{"formula": "GaAs/Al0.5625Ga0.4375As0.8125Sb0.1875 grown on GaAs(110)", "xc": "ML-HSE06 + spin-orbit coupling", "remark": "this method failed a lab check", "conduction band offset ΔEc (positive if lower in the first layer) [eV]": 0.19}
{"formula": "AlN/In0.1875Ga0.8125N grown on GaN(10−10)", "xc": "ML-HSE06 + spin-orbit coupling", "remark": "this method failed a lab check", "conduction band offset ΔEc (positive if lower in the first layer) [eV]": -1.58}
{"formula": "In4PtY(150) slab", "sg": "Cmcm", "xc": "an ML model of the study of adsorption in HSE06+D4 (starting from r²SCAN's structures)", "H adsorption energy (HSE06+D4) [eV]": -0.38}
{"formula": "a-Y0.77Ca0.23O0.74N0.43", "xc": "ML-r²SCAN+rVV10", "remark": "a learned potential made the glass", "mass density (ρ) [g/cm^3]": 4.56}